Surrogate-model predictions

When Si<sub>2</sub>N<sub>2</sub>O(110) [Cmc2<sub>1</sub>] with a NiSi(001) [Pnma] overlayer is calculated with ML-estimated r2SCAN+rVV10 (remark: this method failed a lab check: work of separation), the work of separation per unit area is 2.32 J/m2.

When LiGa(110) [Fd-3m] with a CoSn<sub>2</sub>(101) [I4/mcm] overlayer is calculated with ML-estimated r2SCAN+rVV10, the work of separation per unit area is 1.33 J/m2.

When SrZnO<sub>2</sub>(001) [Pnma] with a CdGeAs<sub>2</sub>(101) [I-42d] overlayer is calculated with ML-estimated r2SCAN+rVV10, the work of separation per unit area is 0.82 J/m2.

We ran ML-estimated r2SCAN+rVV10 on Mg<sub>2</sub>Si(111) [Fm-3m] with a TiO(20-1) [C2/m] overlayer (remark: this method failed a lab check: work of separation) and found that its work of separation per unit area is 1.1 J/m2.